Properties predicted by machine learning for possibly hypothetical materials.

Zr4Te3S2(101) surface in C2/m | ML-r2SCAN+rVV10 | mean tensile surface stress (τ_11 + τ_22)/2 0.88 N/m
RbGaC9Te2 in Pmna, (101) surface | ML-r2SCAN meta-GGA | mean tensile surface stress (τ_11 + τ_22)/2 0.21 N/m
CoMoGe in Pnma, (301) surface | ML-r2SCAN meta-GGA | mean tensile surface stress (τ_11 + τ_22)/2 2.60 N/m
Ca4MoN4Cl2(100) surface in P2_1/m | ML-r2SCAN+rVV10 | mean tensile surface stress (τ_11 + τ_22)/2 0.34 N/m